Rough figures, taken from calculations and perturbed at random.

Going by approximate r²SCAN+rVV10 with HSE06 band edges, the conduction band offset of GaSe with respect to AlPO₄ for GaSe (0001) (P6₃/mmc) grown on AlPO₄ (0001) should be about -2.7 eV.
For Ibam SiSe2(110) on I41/amd NbBO4(110), the conduction band offset of SiSe₂ with respect to NbBO₄ expected from approximate r²SCAN+rVV10 with HSE06 band edges is 1.23 eV.
For reference, the approximate r²SCAN+rVV10 with HSE06 band edges conduction band offset of Al₂O₃ with respect to CuAlTe₂ for monoclinic Al₂O₃ (100) grown on CuAlTe₂ (103) is 1.2 eV.
The approximate r²SCAN+rVV10 with HSE06 band edges functional places the conduction band offset of AuI with respect to V₂MoO₈ for AuI (001) grown on V₂MoO₈ (010) at about 2.00 eV.
For SiC (110) (F-43m) grown on c-BN (110), the conduction band offset of SiC with respect to BN expected from approximate r²SCAN+rVV10 with HSE06 band edges is about -2.16 eV.
With exchange and correlation described by approximate r²SCAN+rVV10 with HSE06 band edges, the conduction band offset of KLaTe₂ with respect to In₂O₃ for KLaTe₂ (10-14) grown on In₂O₃ (110) is 1.44 eV.
The conduction band offset of C with respect to Pb₂ZrTiO₆ obtained with approximate r²SCAN+rVV10 with HSE06 band edges for cubic C (100) grown on Pb₂ZrTiO₆ (110) [perovskite (100)] is 3.26 eV.
The conduction band offset of RbCaF₃ with respect to SrIn₂O₄ obtained with approximate r²SCAN+rVV10 with HSE06 band edges for RbCaF₃ (100) grown on SrIn₂O₄ (001) is 2.0 eV.
For a system consisting of MgGeAs₂ (100) grown on ZnO (10-10), the approximate r²SCAN+rVV10 with HSE06 band edges conduction band offset of MgGeAs₂ with respect to ZnO is about 1.6 eV.
What does approximate r²SCAN+rVV10 with HSE06 band edges give for the conduction band offset of Ba₂PbO₄ with respect to Ca₄P₂O of Ba₂PbO₄ (001) grown on Ca₄P₂O (001)? -1.3 eV.
Note on KI (110) grown on As₂Se₃ (010): conduction band offset of KI with respect to As₂Se₃ with approximate r²SCAN+rVV10 with HSE06 band edges is about 2.81 eV.
For cubic C (110) grown on CdZnTe₂ (100) [zincblende (110)], approximate r²SCAN+rVV10 with HSE06 band edges gives the conduction band offset of C with respect to CdZnTe₂ as about 3.4 eV.
For rhombohedral Al₂O₃ (01-12) grown on Cs₂P₃ (001), the conduction band offset of Al₂O₃ with respect to Cs₂P₃ at the approximate r²SCAN+rVV10 with HSE06 band edges level of theory is 0.89 eV.
The entry for Ia-3 Sc2O3(100) on Pm-3m Mg3NF3(100) records the approximate r²SCAN+rVV10 with HSE06 band edges conduction band offset of Sc₂O₃ with respect to Mg₃NF₃ as about -1.67 eV.
For reference, the approximate r²SCAN+rVV10 with HSE06 band edges conduction band offset of HfO₂ with respect to La₂SiO₅ for P21/c HfO2(11-1) on P21/c La2SiO5(010) is -0.54 eV.
For a system consisting of tetragonal ZrO₂ (001) grown on Au₂O₃ (110), the approximate r²SCAN+rVV10 with HSE06 band edges conduction band offset of ZrO₂ with respect to Au₂O₃ is 1.99 eV.
Within the approximate r²SCAN+rVV10 with HSE06 band edges approximation, the conduction band offset of BaHBr with respect to Cu₃NbS₄ for BaHBr (001) grown on Cu₃NbS₄ (110) takes the value about 0.3 eV.
The approximate r²SCAN+rVV10 with HSE06 band edges number for the conduction band offset of RuSb₂ with respect to CaI₂ of RuSb₂ (110) grown on CaI₂ (0001) is about -2.14 eV.
